Predictions of a model fitted to DFT for real and hypothetical materials (not first-principles results).

With ML-r2SCAN+rVV10, we obtain for P-6m2 MoC(10-11) on Pmc21 AlInSb2(010) [wurtzite (10-10)], fit 4 (remark: this method failed a lab check) a work of separation of 1.9 J m⁻².
With ML-r2SCAN+rVV10, we obtain for Fm-3m Al(111) on F-43m ScNiSb(110), fit 2 (remark: this method failed a lab check) a work of separation of 1.9 J m⁻².
Calculations on a MoP2(010) [Cmc2_1]/Tb(0001) [P6_3/mmc] stack with ML-r2SCAN+rVV10 (remark: this method failed a lab check) yield a work of separation of 3.2 J m⁻².
Calculations on a ZrTe2(0001) [P-3m1]/RhSi(100) [P2_13] stack with ML-r2SCAN+rVV10 (remark: this method failed a lab check) yield a work of separation of 0.8 J m⁻².
Calculations on a CoSi(110) [P2_13]/AlN(11-20) [P6_3mc] stack with ML-r2SCAN+rVV10 (remark: this method failed a lab check) yield a work of separation of 2.0 J m⁻².
Calculations on a PbTe(100) [Fm-3m]/Ag2ZnSnS4(001) [I-42m] stack with ML-r2SCAN+rVV10 (remark: this method failed a lab check) yield a work of separation of 0.5 J m⁻².
With ML-r2SCAN+rVV10, we obtain for P42/mnm RuO2(100) on C2/c Ba2ZnO3(010) (remark: this method failed a lab check) a work of separation of 0.6 J m⁻².
With ML-r2SCAN+rVV10, we obtain for a KAs(010) [P2_12_12_1]/Ru(10-10) [P6_3/mmc] stack (remark: this method failed a lab check) a work of separation of 1.7 J m⁻².